crystal  space group  system  functional  remark  result
Ni3Ti on amorphous HfO2 with 2 O/nm² between them  -  -  ML-DFT-r2SCAN  a learned potential made the glass  unrelaxed work of separation 3.42 J/m²
Ho2O2Se  P-3m1  -  ML-DFT-HSE06  -  electronic permittivity 4.93
interface of Si0.28125Ge0.59375Sn0.125 with Ge0.75Si0.25 (substrate: Si0.78125Ge0.21875(001))  -  -  ML-HSE06 + spin-orbit coupling  this method failed a lab check  hole barrier from the first layer into the second 0.26 eV
interface of Mg0.75Cd0.25S with Ga0.6875In0.3125Sb (substrate: GaAs(001))  -  -  ML-HSE06 + spin-orbit coupling  this method failed a lab check  electron barrier from the first layer into the second -0.27 eV
AgCuAlF6  P-31c  -  ML-DFT-r2SCAN  -  hole mass 7.7 m_e
Sn-Zn-Li-O glass (cation ratio Sn:Zn:Li = 67:20:13)  -  -  ML-DFT-r2SCAN  a learned potential made the glass  static dielectric constant 14.3
Sr3CoSb2O9  C2/m  -  ML-r2SCAN+U  -  shear modulus 71 GPa
Zn3In2Se6  R3  N on Se's site  ML-r2SCAN+rVV10 with HSE06 band edges  further charges may be stable  transition level above valence band (0/-1) 0.35 eV
Sr3Mg2Zn4Au6  P4/mmm  -  ML-DFT-r2SCAN  -  formation energy -0.54 eV per atom
Mg3(RhO3)(OH)2F  P21/m  -  ML-DFT-r2SCAN  -  electronic permittivity 3.64
RbNa2F3  Cmcm  -  ML-r2SCAN+rVV10  -  electron effective mass 0.54 electron masses
tantalum disilicide (10-10)/zinc fluoride (110), lattice match 3  -  -  ML-r2SCAN+rVV10 with HSE06 band edges  this method failed a lab check  electron barrier 0.94 eV
beta-SiB3  -  Al_{Si} center  ML-r2SCAN with HSE06 band edges  further charges may be stable  transition level above valence band (0/-1) 1.13 eV
In2Ge2O7  P21/c  V_{In} migration, ion charge: 3, path: the easiest  ML-HSE06 on a learned potential's paths  -  migration barrier 1.87 eV
Ag2InCoSi4O12  C2  neutral V_{O} center, O-rich  ML-DFT-HSE06  -  formation energy 3.43 eV
Ce5Nb4V6Pb5O40  I-4m2  -  ML-DFT-r2SCAN  -  formation energy -2.76 eV per atom